Estimated by a model fitted to DFT

We ran surrogate r2SCAN on Ge migration by the interstitial mechanism in InP [F-43m] (zinc-blende, charge +4) and found that its migration barrier is 1.92 eV. We ran surrogate HSE06 on the Ag(Sn)-Ag(Sn) complex in alpha-SnO and found that its binding energy (positive = bound) for Fermi level in the middle of the gap is 0.17 eV. We ran surrogate HSE06 on the In(B)-F(N) complex in hexagonal BN and found that its binding energy (positive = bound) for Fermi level at the conduction band minimum is 3.25 eV. When Ba on Zr's site next to P on O's site in monoclinic ZrO2 [P21/c] is calculated with ML-HSE06, the binding energy (positive = bound) for (Ba(Zr)–P(O))[-] formed from Ba(Zr)[2-] + P(O)[+] is 1.43 eV. We ran ML-HSE06 on the P(Te)-C(Te) complex in zincblende CdTe (remark: shallow levels aren't counted) and found that its (-/3-) CTL below the CBM is 0.68 eV. We ran ML-estimated HSE06 on Ag on Sn's site next to Si on O's site in rutile SnO2 [P42/mnm] (remark: shallow levels aren't counted) and found that its (5+/3+) CTL above the VBM is 0.94 eV. We ran ML-estimated HSE06 on the S(O)-I(O) complex in monoclinic Ga2O3 (remark: shallow levels aren't counted) and found that its (5+/3+) CTL above the VBM is 0.87 eV. We ran ML-predicted HSE06 on the Mo(Ga)-As(Ga) complex in zincblende GaAs (remark: shallow levels aren't counted) and found that its (3+/2+) CTL below the CBM is 1.23 eV. We ran estimated HSE06 on the H(i)-Zr(Zn) complex in InGaZnO4 [P2/m, #10] (modeled as an ordered alloy) (remark: shallow levels aren't counted) and found that its (3+/+) CTL above the VBM is 2.91 eV. We ran ML-predicted r2SCAN on Fe migration by the interstitial mechanism in LiTaO3 [R3c] (rhombohedral, charge 0) and found that its migration barrier is 0.82 eV. We ran ML-predicted HSE06 on S on N's site next to Zn on Si's site in β-Si3N4 [P63/m] and found that its binding energy (positive = bound) for (S(N)–Zn(Si))[+] formed from S(N)[+] + Zn(Si)[0] is 1.36 eV. When the Ni(i)-V(Se) complex in sphalerite ZnSe is calculated with estimated HSE06, the binding energy (positive = bound) for Fermi level at the valence band maximum is -0.97 eV. When the Cu(i)-P(C) complex in C [Fd-3m, #227] is calculated with ML-estimated HSE06, the binding energy (positive = bound) for (P(C)–Cu(i))[-] formed from P(C)[0] + Cu(i)[-] is 1.67 eV. When the K(i)-In(Ge) complex in diamond-cubic Ge is calculated with estimated HSE06, the binding energy (positive = bound) for (In(Ge)–K(i))[0] formed from In(Ge)[-] + K(i)[+] is 0.43 eV. We ran ML-estimated HSE06 on the Ni(i)-Zn(W) complex in 2H-WSe2 [P6_3/mmc, #194] (remark: shallow levels aren't counted) and found that its (-/2-) CTL above the VBM is 0.93 eV. We ran ML-HSE06 on the Se(Si)-Ga(Si) complex in diamond cubic Si and found that its binding energy (positive = bound) for neutral pair from neutral constituents is 1.89 eV.